Estimated by a model fitted to DFT

Au(110) [Fm-3m] on top of Cs2SnCl6(110) [Fm-3m]
functional: estimated r²SCAN+rVV10
remark: this method failed a lab check: work of separation
W_sep: 0.3 J/m^2

P-6m2 WN(10-10) on Pnma BaBr2(100)
functional: estimated r²SCAN+rVV10
remark: this method failed a lab check: work of separation
W_sep: 0.3 J/m^2

NiAl(110) on Ti-ended orthorhombic perovskite-structured CaTiO3(010)
functional: estimated r²SCAN+rVV10
remark: this method failed a lab check: a work of adhesion's change between two substrates
W_sep: 1.1 J/m^2

YSi2(10-11) [P6/mmm] on top of K2PtS2(011) [Immm]
functional: estimated r²SCAN+rVV10
remark: this method failed a lab check: work of separation
W_sep: 0.4 J/m^2

Fm-3m Pb(100) on P42/mnm RuIn3(101)
functional: estimated r²SCAN+rVV10
remark: this method failed a lab check: work of separation
W_sep: 1.3 J/m^2

Fe3Al2Si4(010) [Cmcm] on top of Mo5Si3(101) [I4/mcm]
functional: estimated r²SCAN+rVV10
W_sep: 3.8 J/m^2

CuInSe2(110) [I-42d] on top of Gd3BiO3(100) [C2/m]
functional: estimated r²SCAN+rVV10
W_sep: 1 J/m^2

Cu6Sn5(001) [C2/c] on top of NaAlF4(010) [Cmcm]
functional: estimated r²SCAN+rVV10
remark: this method failed a lab check: work of separation
W_sep: 0.4 J/m^2

Pm-3m VIr3(100) on Fd-3m HfMo2(100)
functional: estimated r²SCAN+rVV10
W_sep: 6 J/m^2

Pt(111) [Fm-3m] on top of MnF2(110) [P4_2/mnm]
functional: estimated r²SCAN+rVV10
remark: this method failed a lab check: work of separation
W_sep: 0.7 J/m^2

PtSn(10-11) [P6_3/mmc] on top of SnO2(110) [P4_2/mnm]
functional: estimated r²SCAN+rVV10
remark: this method failed a lab check: work of separation
W_sep: 1.6 J/m^2

P4/mmm FePd(001) on Fm-3m Ir2P(100)
functional: estimated r²SCAN+rVV10
W_sep: 7.1 J/m^2

PtAl(111) [P2_13] on top of W(100) [Pm-3n]
functional: estimated r²SCAN+rVV10
W_sep: 4.8 J/m^2

Au(001) on CrB-structured YSi(010)
functional: estimated r²SCAN+rVV10
remark: this method has passed no lab check, and failed one on pairs that react
W_sep: 2.6 J/m^2

Fm-3m LaMg3(110) on R-3m Sr3P2O8(01-12)
functional: estimated r²SCAN+rVV10
remark: this method failed a lab check: work of separation
W_sep: 1.1 J/m^2

SiS2(010) [Ibam] on top of Ge(110) [Fd-3m]
functional: estimated r²SCAN+rVV10
W_sep: 0.2 J/m^2

P63/mmc Zr(10-11) on Pbcn MgNb2O6(100)
functional: estimated r²SCAN+rVV10
remark: this method failed a lab check: work of separation
W_sep: 2.2 J/m^2

Pnma FeB(001) on P6/mmm VB2(10-12)
functional: estimated r²SCAN+rVV10
W_sep: 3.8 J/m^2

P-6m2 MoP(0001) on P42/nmc Nb4O5(201)
functional: estimated r²SCAN+rVV10
W_sep: 3.9 J/m^2

K2S(110) [Fm-3m] on top of TiO2(112) [I4_1/amd]
functional: estimated r²SCAN+rVV10
W_sep: 0.5 J/m^2

YNi2(110) [Fd-3m] on top of TiAl3(101) [I4/mmm]
functional: estimated r²SCAN+rVV10
W_sep: 4 J/m^2

Y2BiO2(001) [I4/mmm] on top of FeNi3(100) [Pm-3m]
functional: estimated r²SCAN+rVV10
W_sep: 2.7 J/m^2

YSi2(001) [I4_1/amd] on top of Li2O(111) [Fm-3m]
functional: estimated r²SCAN+rVV10
remark: this method failed a lab check: work of separation
W_sep: 0.7 J/m^2

Ce(111) on FeSi-structured CoSi(110)
functional: estimated r²SCAN+rVV10
remark: this method has passed no lab check, and failed one on pairs that react
W_sep: 3.2 J/m^2

Pm-3m MgAg(100) on P42/mnm ZnF2(100)
functional: estimated r²SCAN+rVV10
remark: this method failed a lab check: work of separation
W_sep: 1.4 J/m^2

R-3m NaN3(01-12) on Pca21 HfO2(100)
functional: estimated r²SCAN+rVV10
W_sep: 0.9 J/m^2

MgO(100) [Fm-3m] on top of KDyS2(10-14) [R-3m]
functional: estimated r²SCAN+rVV10
W_sep: 0.6 J/m^2

Ni3N(0001) [P6_322] on top of ScCl3(0001) [R-3]
functional: estimated r²SCAN+rVV10
remark: this method failed a lab check: work of separation
W_sep: 0.5 J/m^2

Ca(001) on Al-ended 211 MAX-structured Nb2AlC(0001)
functional: estimated r²SCAN+rVV10
remark: this method has passed no lab check, and failed one on pairs that react
W_sep: 1.8 J/m^2

P4/mcc NbTe4(100) on P-3m1 Co2AlSi2(0001)
functional: estimated r²SCAN+rVV10
W_sep: 0.8 J/m^2

6H SiC(0001)B on top of Zn2SnO4(101) [Imma] [spinel (111)]
functional: estimated r²SCAN+rVV10
W_sep: 2.9 J/m^2

P63/mcm Hf5Al3N(10-10) on Pnma LaLuO3(100)
functional: estimated r²SCAN+rVV10
remark: this method failed a lab check: work of separation
W_sep: 2 J/m^2